Machine-learning estimates, not calculations

- MgAl2O4(111)/NaBiO3(0001): surrogate r2SCAN+rVV10 W_sep 2.31 J m⁻²